Estimates for ideal, clean interfaces

| compound | theory | remark | work of separation [J/m²] |
|---|---|---|---|
| rutile IrO2 (110) deposited on tetragonal Hf2Si (101) | ML-predicted r2SCAN+rVV10 | - | 4.92 |
| P6/mmm ThNi2(0001) on F-43m ZnSe(111)B | ML-predicted r2SCAN+rVV10 | this method failed a lab check: work of separation | 2.07 |
| cubic LaH2 (111) deposited on β-NaN3 (01-12) | ML-predicted r2SCAN+rVV10 | this method failed a lab check: work of separation | 0.63 |
| P2/c GdTaO4(001) on Pnma SrH2(100) | ML-predicted r2SCAN+rVV10 | - | 1.4 |